# Neural-network predictions

* Zr0.36La0.35Al0.29Ox glass: ML-DFT-r2SCAN (remark: a learned potential made the glass) static relative permittivity 20
* GaIn3N4 (space group Cm, #8), N antisite on the Ga site (N_Ga): ML-DD-RSH-CAM (remark: further charges may be stable) acceptor ionization energy (−/0) 1.5 eV
* Pb0.42Nb0.4Ti0.18Ox glass: ML-r2SCAN+rVV10 (remark: a learned potential made the glass) Young's modulus 50 GPa
* ZrSc2Al2ZnPt9 (space group Cmcm, #63), (001) surface plane: ML-DFT-PBEsol WF 4.7 eV
* Gd4Zr2Al2SnS14 (space group C2/m, #12), temperature: 300: ML-r2SCAN+rVV10 isotopically pure average lattice thermal conductivity at 300 K (r2SCAN, BTE) 1.1 W/mK
* La2AuZn4Al3 (space group P-4m2): ML-DFT-r2SCAN ΔE_f -0.5 eV/atom
* Ba2Sr2SiN4 (space group I4, #79): ML-DFT-r2SCAN ε_inf 5.9
* amorphous Ta42Ga31Hf17Zr10 oxide: ML-r2SCAN+rVV10 (remark: a learned potential made the glass) Young's modulus 106 GPa